Rough figures, taken from calculations and perturbed at random

{"formula": "monoclinic ZrO2", "sg": "P21/c", "case": "Cl on O's site next to interstitial F", "xc": "approximate HSE06", "remark": "the host may rearrange around F_i(0); F_i can rearrange into a lower defect", "binding energy (positive if they attract) (between neutral defects) [eV]": 4.34}